Approximate values from a learned model (not first-principles results).

We ran ML-r2SCAN on the (0001) surface of Ca2CdO3 (P-3m1) and found that its ionization potential (IP) is 5.24 eV.

We ran ML-r2SCAN on a (130)-oriented LiCdBiMoO6 surface (P21/m, #11) and found that its ionization potential (IP) is 6.36 eV.

We ran ML-r2SCAN on the (100) face of scandium aluminum nitride (Sc26AlN27) (Fm-3m, #225) and found that its ionization potential (IP) is 3.78 eV.

When the (111) surface of Na4Ca3Si2N6 (P21/c) is calculated with ML-r2SCAN+rVV10, the ionization potential (IP) is 2.33 eV.

When a (102)-oriented AgGaP2Se6 surface (Pbca, #61) is calculated with ML-r2SCAN+rVV10, the ionization potential (IP) is 5.58 eV.

When the (11-20) face of lithium actinium nitride (Li3Ac5N6) (R3m, #160) is calculated with ML-r2SCAN, the ionization potential (IP) is 2.26 eV.

When a (001)-oriented Mg3Zr2GeO9 surface (Pnma, #62) is calculated with ML-r2SCAN, the ionization potential (IP) is 6.78 eV.

We ran ML-r2SCAN on a (110)-oriented ordered Ge0.25Si0.75C surface (Pmn21, #31) and found that its ionization potential (IP) is 5.44 eV.

We ran ML-r2SCAN+U+rVV10 on the (001) face of thallium copper ruthenium oxide (Tl3Cu5RuO8) (I-4m2, #119) and found that its ionization potential (IP) is 4.11 eV.

When the (10-14) surface of YReNSeF2 (R-3m) is calculated with ML-r2SCAN+rVV10, the ionization potential (IP) is 4.61 eV.

When a (110)-oriented AgGaSiSe4 surface (I-4, #82) is calculated with ML-r2SCAN+rVV10, the ionization potential (IP) is 6.01 eV.

When a (010)-oriented K3SbSeS3 surface (Cmc21, #36) is calculated with ML-r2SCAN, the ionization potential (IP) is 4.44 eV.

We ran ML-r2SCAN+rVV10 on a (001)-oriented diphosphorus tetroxide surface (C2/c, #15) and found that its ionization potential (IP) is 7.23 eV.

We ran ML-r2SCAN on the (171) surface of Ba2O(SO4) (C2/m) and found that its ionization potential (IP) is 4.71 eV.

We ran ML-r2SCAN+U on the (0001) face of potassium manganese molybdenum oxide (K4MnMo4O15) (P-3, #147) and found that its ionization potential (IP) is 4.98 eV.

When the (110) face of sodium hexafluoroantimonate(V) (Fm-3m, #225) is calculated with ML-r2SCAN, the ionization potential (IP) is 10.17 eV.

When a (100)-oriented barium zirconium selenide surface (Pnma, #62) is calculated with ML-r2SCAN+rVV10, the ionization potential (IP) is 5.79 eV.

We ran ML-r2SCAN+rVV10 on the (10-12) surface of RaPb2TeSe2 (P-3m1) and found that its ionization potential (IP) is 4.44 eV.

We ran ML-r2SCAN on the (131) face of barium beryllium oxide (BaBe5O6) (C2/m, #12) and found that its ionization potential (IP) is 5.26 eV.

We ran ML-r2SCAN on the (010) surface of KSr2Si3O8(OH) (P-1) and found that its ionization potential (IP) is 5.51 eV.

We ran ML-r2SCAN on the (112) surface of Ba2CuTlS4 (I-4) and found that its ionization potential (IP) is 4.47 eV.

We ran ML-r2SCAN+rVV10 on the (001) face of nickel platinum gallium sulfide (Ni7PtGa16S32) (C2/m, #12) and found that its ionization potential (IP) is 4.21 eV.

When a (0001)-oriented NaInP2Te6 surface (P-31c, #163) is calculated with ML-r2SCAN, the ionization potential (IP) is 5.58 eV.

We ran ML-r2SCAN on a (001)-oriented Pb3(BO3)2 surface (C2/m, #12) and found that its ionization potential (IP) is 5.19 eV.

When a (111)-oriented yttrium zirconate pyrochlore surface is calculated with ML-r2SCAN, the ionization potential (IP) is 6.08 eV.

When a (31-4)-oriented AgMgGe2O6 surface (C2/c, #15) is calculated with ML-r2SCAN, the ionization potential (IP) is 6.92 eV.

We ran ML-r2SCAN on a (0001)-oriented calcium phosphide surface (R-3c, #167) and found that its ionization potential (IP) is 3.29 eV.

We ran ML-r2SCAN on a (110)-oriented AuPO3 surface (Pnna, #52) and found that its ionization potential (IP) is 6.86 eV.

When the (0001) surface of Ca3GaCl5 (P-3m1) is calculated with ML-r2SCAN+rVV10, the ionization potential (IP) is 5.80 eV.

We ran ML-r2SCAN on a (01-15)-oriented SiNiB4N6 surface (R-3m, #166) and found that its ionization potential (IP) is 5.16 eV.

We ran ML-r2SCAN on a (001)-oriented Sr4As2O surface (I4/mmm, #139) and found that its ionization potential (IP) is 3.15 eV.

We ran ML-r2SCAN+U+rVV10 on the (30-1) face of potassium cobalt rhodium chloride (KCo2RhCl8) (Cm, #8) and found that its ionization potential (IP) is 6.72 eV.